Estimated by a model fitted to DFT

SiC (F-43m), Bi_Si-V_Si pair with charge -2, 3C by surrogate r2SCAN -> migration energy 3.64 eV